Machine-learning estimates for known or invented materials (not simulated directly):

InSc2N3 in Cm, interstitial N by ML-HSE06 (remark: further charges may be stable) → acceptor ionization energy (0/-) 1.32 eV
ZnIn2TeSe3 in P1, N substitutional on Se (N_Se) by ML-r²SCAN+rVV10 with HSE06 band edges (remark: further charges may be stable) → acceptor ionization energy (0/-) 0.58 eV
CdZn7Se8 in F-43m, N substitutional on Se (N_Se) by ML-r²SCAN with HSE06 band edges (remark: further charges may be stable) → acceptor ionization energy (0/-) 0.09 eV
La3Pd3Sb4 in I-43d, Sb monovacancy (V_Sb) by ML-DD-RSH-CAM (remark: further charges may be stable) → acceptor ionization energy (0/-) 0.48 eV